At the ML-r2SCAN+rVV10 level, monoclinic BeV$_{2}$O$_{2}$F$_{8}$ (C2/m) (at 300 K) shows a median free path (heat carriers) of 6.4 nm.